Estimates, from a fitted model

Table. ML-estimated band gap [eV].
Y2HoCrS6: 1.3
LiVNiS₄: 0.41
Mn₂Zn₃S₃ (R3̄): 1.9
K₆Sn₆SiHg₉O₂₆: 2.7
Cs2CdGeSe4: 2.5
La₂Cd₁₀Hg₃Te₄Se₁₂: 1.3
CoCr3Ga5Rb6Se16: 1.4
LiIn₂SbTe₂: 1.1